Machine-learning estimates, not calculations

| crystal | symmetry | system | theory | result |
|---|---|---|---|---|
| Sc2O3 | Ia-3 | Ta hopping via vacancies, bixbyite, on Sc's site, paired with a vacancy of Sc, charge -1 | surrogate r2SCAN | hopping barrier for long-range diffusion 3.49 eV |
| zinc-blende GaSb | - | Sn_i in the 0 charge state | ML-estimated r2SCAN | hopping barrier for long-range diffusion 0.88 eV |
| ZnSe | F-43m | Sc migration by the vacancy mechanism, zinc-blende, on Zn's site, paired with a vacancy of Zn, charge -1 | ML-predicted r2SCAN | migration energy 1.46 eV |
| diamond | - | interstitial Ga in the +3 charge state | ML-estimated HSE06 | long-range migration barrier 2.26 eV |
| Y2O3 | - | Ga_O with a neighbouring V_O in the -1 charge state, bixbyite | estimated HSE06 | kinetic barrier to long-range diffusion 2.68 eV |
| ZnTe | - | As on the Zn site paired with a Zn vacancy with charge +1, zinc-blende | surrogate HSE06 | diffusion barrier 2 eV |
| TiSi2 | - | substitutional Bi on the Ti sublattice diffusing with a Ti vacancy, C54 | surrogate r2SCAN | activation energy for migration 4.36 eV |
| SiC | P63mc | N substituting Si and migrating via a Si vacancy [0], 4H | surrogate r2SCAN | activation energy for migration 6.6 eV |